{"formula": "Mg2Be6Te3Se5", "sg": "Pm, monoclinic", "xc": "ML-r2SCAN+rVV10, without spin-orbit coupling, averaged at 300 K, over all directions", "avg. m_h* [m_0]": 0.61}
{"formula": "KCu2FeV2O9", "sg": "Cmcm", "xc": "ML-r2SCAN+U and HSE06", "high-frequency relative permittivity": 4.19}
{"formula": "CsRbNpUS4", "sg": "Cm, monoclinic", "xc": "ML-r2SCAN+rVV10, from the Fermi surface", "average plasma frequency [eV]": 0.50}
{"formula": "amorphous Al62Si31Y7 oxide", "xc": "ML-DFT (r2SCAN)", "remark": "a learned potential made the glass", "energy of formation (E_form) [eV per atom]": -3.11}